Surrogate-model predictions

| Formula | Theory | Remark | Work of separation [J/m²] |
|---|---|---|---|
| Pm-3m PbTiO$_3$(100) with a P-6m2 MoC(10-10) overlayer | ML-predicted r2SCAN+rVV10 | this method failed a lab check: work of separation | 1.38 |
| Pm-3m ScPt(111) on P42/mnm ZnF2(100) | ML-predicted r2SCAN+rVV10 | this method failed a lab check: work of separation | 1.81 |
| Fd-3m YPt$_2$(110) with a Pm-3m HfIr$_3$(100) overlayer | ML-predicted r2SCAN+rVV10 | - | 4.03 |
| P-3m1 Pr2O2Se(0001) on P4mm BaTiO3(100) | ML-predicted r2SCAN+rVV10 | - | 1.43 |
| Pm-3m MgAg(110) with a Pm-3m LaZn(110) overlayer | ML-predicted r2SCAN+rVV10 | - | 1.77 |
| P2/c InTaO$_4$(110) with a C2/c Ta$_6$S(10-1) overlayer | ML-predicted r2SCAN+rVV10 | this method failed a lab check: work of separation | 2.32 |
| La(001) on Ni2B(112) (CuAl2 structure) | ML-predicted r2SCAN+rVV10 | this method has passed no lab check, and failed one on pairs that react | 3.76 |
| P42/mnm Ti2N(111) on Ibam V6Si5(110) | ML-predicted r2SCAN+rVV10 | - | 3.91 |
| Ni(111) coating on BaF$_2$(110) (fluorite structure) | ML-predicted r2SCAN+rVV10 | this method failed a lab check: a work of adhesion's change between two substrates | 0.51 |
| Pnma YF$_3$(010) with a Pm-3n V$_3$Ge(100) overlayer | ML-predicted r2SCAN+rVV10 | this method failed a lab check: work of separation | 0.69 |
| Pm-3m LaB$_6$(111) with a P6/mmm LaGa$_2$(0001) overlayer | ML-predicted r2SCAN+rVV10 | - | 1.72 |
| I4/mmm Ba$_2$ZrO$_4$(001) with a P6$_3$mc CdBr$_2$(0001) [4H polytype] overlayer | ML-predicted r2SCAN+rVV10 | - | 0.27 |
| I-42d AgAlTe$_2$(110) with a Pnnm CuSe$_2$(010) overlayer | ML-predicted r2SCAN+rVV10 | this method failed a lab check: work of separation | 0.28 |
| PdCoO2(01-15) (R-3m)/K2PtCl6(100) (Fm-3m) junction | ML-predicted r2SCAN+rVV10 | this method failed a lab check: work of separation | 0.81 |
| Fd-3m La$_2$Zr$_2$O$_7$(110) with a Fd-3m LaRu$_2$(110) overlayer | ML-predicted r2SCAN+rVV10 | this method failed a lab check: work of separation | 1.32 |
| I4/mcm CuAl$_2$(101) with a P6$_4$22 TaSi$_2$(10-10) overlayer | ML-predicted r2SCAN+rVV10 | - | 2.95 |
| P6/mmm YSi$_2$(11-20) with a P2$_1$/m NbSe$_3$(10-1) overlayer | ML-predicted r2SCAN+rVV10 | - | 0.57 |
| Fm-3m Co2FeAl(110) on P63mc MoN(11-20) | ML-predicted r2SCAN+rVV10 | - | 3.29 |
| P-3m1 SrZn$_2$P$_2$(0001) with a C2/m As$_2$Te$_3$(001) overlayer | ML-predicted r2SCAN+rVV10 | - | 0.51 |
| I4/mmm In(101) with an I4/mmm TiAl$_3$(001) overlayer | ML-predicted r2SCAN+rVV10 | - | 2.2 |
| Fm-3m SrCl$_2$(110) with a R-3c AlF$_3$(01-12) overlayer | ML-predicted r2SCAN+rVV10 | - | 0.68 |
| I4/mcm TlInSe$_2$(100) with a P6$_3$/mmc Ru(10-10) overlayer | ML-predicted r2SCAN+rVV10 | this method failed a lab check: work of separation | 1.86 |
| Im-3m W(110) on Fd-3m LaRu2(110) | ML-predicted r2SCAN+rVV10 | - | 4.91 |
| P6$_3$mc ZnS(10-10) [4H polytype] with a Fm-3m GeTe(111) overlayer | ML-predicted r2SCAN+rVV10 | - | 0.45 |
| P2$_1$2$_1$2$_1$ KAs(001) with a P-6m2 GaSe(0001) overlayer | ML-predicted r2SCAN+rVV10 | - | 0.29 |
| I-43d Y$_2$C$_3$(100) with a Pm-3m TbHg(100) overlayer | ML-predicted r2SCAN+rVV10 | - | 2.8 |
| P-3m1 MgBr$_2$(0001) with a P-3m1 Ti$_2$O(0001) overlayer | ML-predicted r2SCAN+rVV10 | this method failed a lab check: work of separation | 0.38 |
| P-6m2 ZrTe(11-20) on Pm-3m YZn(111) | ML-predicted r2SCAN+rVV10 | - | 1.86 |
| Fm-3m ScB$_{12}$(110) with a Pnma ZrGe(010) overlayer | ML-predicted r2SCAN+rVV10 | - | 3.29 |
| Fm-3m Co(111) with a R-3m SrSn$_2$As$_2$(0001) overlayer | ML-predicted r2SCAN+rVV10 | - | 1.5 |
| P4/nmm PrOI(001) with a Pm-3m Pd$_3$Sn(111) overlayer | ML-predicted r2SCAN+rVV10 | this method failed a lab check: work of separation | 0.41 |
| P4/nmm Ba$_2$OTe(001) with a Fm-3m CaS(100) overlayer | ML-predicted r2SCAN+rVV10 | - | 0.34 |